Machine-learning estimates for materials that may not exist (not first-principles results):

ML-DFT-r2SCAN gives KMgSnF₇ (No. 53) a hydrostatic bulk modulus of 37 GPa.
ML-r²SCAN+U predicts that Sn8O13F3 (Pm) has a hydrostatic bulk modulus of 129 GPa.
ML-DFT-r2SCAN gives CaCrO₄·H₂O (No. 61) a hydrostatic bulk modulus of 51 GPa.
ML-DFT-r2SCAN gives CaPd₂Zn₂ (No. 129) a hydrostatic bulk modulus of 90 GPa.
ML-DFT-r2SCAN predicts that SrAgYF₆ (No. 163) has a hydrostatic bulk modulus of 44 GPa.
ML-DFT-r2SCAN gives La₅Hf₂Ru₃ (No. 199) a hydrostatic bulk modulus of 63 GPa.
ML-DFT-r2SCAN gives SiCuGe2 (P4/mmm) a hydrostatic bulk modulus of 90 GPa.
ML-DFT-r2SCAN predicts that Zr₂Al₄Co₅B₁₆C₅ (No. 8) has a hydrostatic bulk modulus of 229 GPa.
ML-DFT-r2SCAN predicts that Ti6ZrGa2 (P42/mnm) has a hydrostatic bulk modulus of 113 GPa.
ML-DFT-r2SCAN gives Bi₃O₂S₂I (No. 99) a hydrostatic bulk modulus of 43 GPa.
ML-r²SCAN+rVV10 gives SnNb2Te6 (C2/m) a hydrostatic bulk modulus of 29 GPa.
ML-DFT-r2SCAN gives Er₄Rh₇Ge₆ (No. 229) a hydrostatic bulk modulus of 152 GPa.
ML-DFT-r2SCAN gives Tm6ThAl4Re2Pt (Cmcm) a hydrostatic bulk modulus of 95 GPa.
ML-r²SCAN+rVV10 predicts that HfCaTe₃ (No. 62) has a hydrostatic bulk modulus of 38 GPa.
ML-r²SCAN+U gives V2AgMoAuO10 (R3) a hydrostatic bulk modulus of 60 GPa.
ML-DFT-r2SCAN gives Mg₃CdIrO₆ (No. 167) a hydrostatic bulk modulus of 151 GPa.
ML-DFT-r2SCAN predicts that YbPtIn (P-62m) has a hydrostatic bulk modulus of 93 GPa.
ML-DFT-r2SCAN gives Hf₂BN (No. 123) a hydrostatic bulk modulus of 234 GPa.
ML-DFT-r2SCAN predicts that BaMnCoSb₂ (No. 119) has a hydrostatic bulk modulus of 46 GPa.
ML-DFT-r2SCAN predicts that Co₃ZnSe₄ (No. 215) has a hydrostatic bulk modulus of 58 GPa.
ML-DFT-r2SCAN gives Hf₃Ti₁₀Ge₂C₆ (No. 191) a hydrostatic bulk modulus of 174 GPa.
ML-DFT-r2SCAN gives Y₂NbB₆ (No. 191) a hydrostatic bulk modulus of 201 GPa.
ML-r²SCAN+rVV10 predicts that Sn(LaF4)2 (C2/m) has a hydrostatic bulk modulus of 77 GPa.
ML-DFT-r2SCAN gives ordered Cs₀.₇₅Na₀.₂₅Si (No. 14) a hydrostatic bulk modulus of 14 GPa.
ML-DFT-r2SCAN gives Ta2Mn2Be7CuNi3 (Pm) a hydrostatic bulk modulus of 172 GPa.
ML-DFT-r2SCAN predicts that UIrGe₂ (No. 71) has a hydrostatic bulk modulus of 131 GPa.
ML-DFT-r2SCAN gives HfBeZnNiRh2 (Fmmm) a hydrostatic bulk modulus of 187 GPa.
ML-DFT-r2SCAN predicts that Ba₄Co₂Al₃ (No. 12) has a hydrostatic bulk modulus of 20 GPa.
ML-r²SCAN+rVV10 gives PdBr₂ (palladium bromide) (No. 15) a hydrostatic bulk modulus of 13 GPa.
ML-DFT-r2SCAN gives Mn₄Zn₂O (No. 227) a hydrostatic bulk modulus of 99 GPa.
ML-DFT-r2SCAN gives α-Ta₃P a hydrostatic bulk modulus of 237 GPa.
ML-DFT-r2SCAN predicts that Ba₂GdO₃F (No. 129) has a hydrostatic bulk modulus of 82 GPa.